Every entry in this file is a machine-learned estimate of what the listed functional would return, not a calculated or measured result. Some random noise has been added.

The ML-estimated DFT-HSE06 data give the binding energy (positive if they attract) (between neutral defects) for a vacancy of O next to Au on Si's site in Si2N2O (Cmc21) as 5.2 eV.
For a pair of adjacent defects in ML MoTe2 comprising Pt substituting for Te and the Te monovacancy, ML-estimated DFT-HSE06 gives the pair stabilization energy (energy saved by combining two neutral defects into a neutral complex) as about 1.2 eV.
Result for the complex formed when the Co_i defect joins a vacancy with one P on neighbouring lattice sites in diamond cubic Si (Fd-3m), ML-estimated DFT-HSE06 level, interstitial detachment energy (cost of moving the added interstitial far from the cluster, all species neutral): 3.98 eV.
With ML-estimated DFT-HSE06, the E_b for neutral defects (isolated defects minus complex) for a C–Sc defect pair (C_O–Sc_Ce) in ceria (CeO2) (Fm-3m, No. 225) is -0.1 eV.
The short answer is that the ML-estimated DFT-HSE06 E<sub>bind</sub> (neutral defects, > 0 is attractive) for a vanadium dopant on a silicon site neighboring interstitial sulfur in zinc-blende SiGe (an ordered alloy) is about 2.1 eV.
For Ga occupying one Si site at the interface of Si (111) with an overlayer of Pd (remark: an idealized interface), ML-estimated DFT-r2SCAN gives the segregation energy per atom (most stable interface position minus a position inside the semiconductor) as -0.9 eV.
